Surrogate-model predictions

Q: What does surrogate r2SCAN+rVV10 give for loellingite FeAs₂(010) covered by cubic TiC(100) (remark: this method failed a lab check: work of separation)?
A: The separation work is 1.28 J m⁻².

Q: What does surrogate r2SCAN+rVV10 give for R-3m Bi(01-12) on P21/c MoO2(010)?
A: The separation work is 0.47 J m⁻².